Estimates, from a fitted model

For each compound: ML-estimated Debye characteristic temperature [K]; ML-estimated thermal conductivity k [W/m·K]; ML-estimated T_m [K]
LiCo2P2 440 26.9 1400
Ba7In4As9 (#59) 210 1.09 1400
YPdSi 330 13.2 1900
Fe0.2Co0.8 430 96 1700
Sr2FeOsO6 (#148) 410 3.69 1900
Zr0.2B0.8 930 69 3100
Cs2Pd3Se4 130 1.15 1100
CaCu2Sb2 230 23.7 1200
ScTaPt 270 15.7 2200
KTa4O6 410 17.0 2400
Sr2FeReO6 400 2.91 1800
SiPbSeS 170 0.87 1000
Ba0.42Ni4Sb8.49Sn3.51 260 16.4 1000
TlTe3.94Ir2S0.06 160 2.77 1200
SrCo2 240 13.2 1200
Cu5InP 280 48.6 1100
Au0.9Zr0.1 160 33.2 1300
CuPd2S2 250 1.96 1200
Li3HoCo3HO7 460 2.31 1400
Mn3RhSi 470 9.0 1600
Sc0.3Li0.7 300 28.1 630
Mo5As1.36B1.64 440 18.1 2100
LaNiGe2 (#63) 350 18.4 1600
Zr2Cr0.54Ni0.46 250 4.52 1400
Cr0.74Fe0.26 560 8.5 1700
BaNi2Sb2 210 15.3 1400
Cu0.24Ti2S3.6Se0.4 360 1.36 1400
CeRhAl4Ge2 350 16.3 1500
LaV2Al6Sn14 240 10.5 970
TiSi12Pt4 330 9.8 1300
Ir0.94Pt0.06W2 350 17.0 2800